Estimates, from a fitted model

# ML-estimated ΔH_f [eV per atom]; ML-estimated point of fusion [kelvin]; ML-estimated volume per atom [Å³]; ML-estimated bulk modulus [GPa]; ML-estimated Debye temperature [K]
Au4C3, 0.63 1004 15.9 80 180
GdZn0.4Co0.6O2.968, -2.6 1778 11.3 180 400
ErSb3S4I3Cl, -0.77 812 29 22 160
MnC2, 0.30 1454 10.2 130 530
CrN2, -0.38 1895 7.9 330 1000
Gd2Fe2SiO8, -2.9 1748 12.0 150 460
La4Cu3SO12, -2.6 1829 13.2 120 380
Fe4CO4, -1.3 1442 10.4 140 450
pyrochlore Y2Os2O7, -2.4 2048 12.0 200 460
LaTl4, -0.31 1013 28 44 130
Li2Ca5Al2Ag3, -0.27 830 25 35 250
Cs3Cd2HBr8, -1.5 681 35 13 120